Provenance: each value below was estimated by a machine-learned model emulating the named method, and none was calculated or measured. Some random noise has been added.

Based on estimated HSE, the binding energy (energy released when two neutral defects form a neutral pair) for the nearest-neighbour pair of phosphorus occupying one Se site and silicon at a site normally held by Se in WSe$_2$ monolayer is estimated at 1.0 eV.
Within the estimated HSE approximation, the binding energy (positive if they attract) (between neutral defects) for the complex formed by ruthenium in an interstitial position and oxygen-site arsenic (Ru_{i}–As_{O}) in rutile (TiO2) takes the value 1.3 eV.
We report the estimated HSE pairing energy (> 0 is attractive) for neutral pair from neutral constituents for interstitial F next to interstitial W in ZnTe (F-43m) as about 1.4 eV.
In this work, the binding energy (neutral pair from neutral constituents, > 0 is attractive) for a defect pair of a chromium-for-hafnium substitution and interstitial sodium (Cr_Hf–Na_i) in HZO (Pc, ordered alloy structure) at the estimated HSE level is 4.90 eV.
The value we adopt for the estimated HSE pair binding energy for neutral pair from neutral constituents (energy released on pairing) of the carbon-palladium pair (C_O–Pd_i) in C-type yttrium oxide is 4.69 eV.
For a vacancy of S next to interstitial Al in zinc-blende ZnS (F-43m), the estimated HSE E<sub>b</sub> (positive = bound) for neutral pair from neutral constituents is about 3.0 eV.
For reference, the estimated HSE binding energy E_b for neutral defects (positive if bound) for Bi on O's site next to Re on Al's site in rhombohedral LaAlO3 (R-3c) is about 0.6 eV.
What does estimated HSE give for the binding energy (isolated defects minus complex) for neutral pair from neutral constituents of the rhenium–sulfur complex (Re_In–S_P) in zinc blende indium phosphide? 0.0 eV.
Estimated HSE puts the binding energy (neutral defects, isolated defects minus complex) for sodium in an interstitial position complexed with a native oxygen interstitial in rutile tin(IV) oxide (P4_2/mnm, #136) at 1.1 eV.
For the Eb (energy cost of separating the pair) for neutral pair from neutral constituents for the As_O-F_i complex in tetragonal SnO, the estimated HSE value is 0.10 eV.
The estimated HSE value of the binding energy Eb (positive means attraction) for neutral defects for the H_C–La_Si pair in 3C-SiC (No. 216) is 2.94 eV.
As for B on Ti's site next to Re on Ti's site in anatase TiO2 (I41/amd), the binding energy (positive if they attract) (between neutral defects) with estimated HSE comes out at about 1.79 eV.
In the case of the (Cuᵢ–As_Ti) defect complex in anatase titania (I4₁/amd, #141), the binding energy (positive if they attract) (between neutral defects) from estimated HSE is about 0.5 eV.
In this work, the binding energy (positive if they attract) (between neutral defects) for F substituting for O next to an interstitial Cr atom (F<sub>O</sub>–Cr<sub>i</sub>) in tetragonal GeO<sub>2</sub> at the estimated HSE level is about -0.2 eV.
Estimated HSE binding energy (positive if they attract) (between neutral defects) for H on O's site next to interstitial Co in alpha-SnO (P4/nmm): 1.5 eV.
